Crystal  Symmetry  System  Theory  Remark  Result
Cu₂MoS₄  No. 111  tantalum incorporated on the molybdenum sublattice, at the chemical potential limit most favorable to the defect  ML-r2SCAN+rVV10 with HSE06 band edges  further charges may be stable  midgap formation energy 0.3 eV
InSbSe  No. 55  native antimony interstitial, at the chemical potential limit most favorable to the defect  ML-r2SCAN with HSE06 band edges  further charges may be stable  midgap formation energy 1.7 eV
GeSi₂O₆  No. 15  aluminum incorporated on the silicon sublattice, at the chemical potential limit most favorable to the defect  ML-r2SCAN with HSE06 band edges  further charges may be stable  midgap formation energy 0.7 eV
LiCrO₃·H₂O  No. 62  oxygen-site vacancy, at the chemical potential limit most favorable to the defect  ML-r2SCAN+rVV10 with HSE06 band edges  further charges may be stable  midgap formation energy 1.3 eV
MoSeO  No. 160  selenium-on-oxygen antisite, at the chemical potential limit most favorable to the defect  ML-r2SCAN+rVV10 with HSE06 band edges  further charges may be stable  midgap formation energy 0.7 eV
Bi₂GeTe₄  No. 166  bismuth-site vacancy, at the chemical potential limit most favorable to the defect  ML-r2SCAN+rVV10 with HSE06 band edges  further charges may be stable  midgap formation energy 0.2 eV
MgZn₂S₃  No. 9  zinc-on-magnesium antisite, at the chemical potential limit most favorable to the defect  ML-r2SCAN with HSE06 band edges  further charges may be stable  midgap formation energy -0.1 eV
Si₂BP  No. 122  interstitial hydrogen  an ML model of the study of a defect (r2SCAN, against HSE06's band edges)  further charges may be stable  formation energy of the defect with the Fermi level at mid-gap, under growth conditions that favour it 1.7 eV
ScClSe₂  No. 160  selenium-site vacancy, at the chemical potential limit most favorable to the defect  ML-r2SCAN+rVV10 with HSE06 band edges  further charges may be stable  midgap formation energy 0.6 eV
YGdO₃  No. 161  gadolinium-on-yttrium antisite, at the chemical potential limit most favorable to the defect  ML-r2SCAN with HSE06 band edges  further charges may be stable  midgap formation energy -0.2 eV
GaOBr  No. 29  chlorine incorporated on the oxygen sublattice  an ML model of the study of a defect (r2SCAN+rVV10, against HSE06's band edges)  further charges may be stable  formation energy of the defect with the Fermi level at mid-gap, under growth conditions that favour it 1.1 eV
LuTaO4  P2/c  Au on O's site, in the growth that favours it most  ML-r2SCAN with HSE06 band edges  further charges may be stable  midgap formation energy 3.5 eV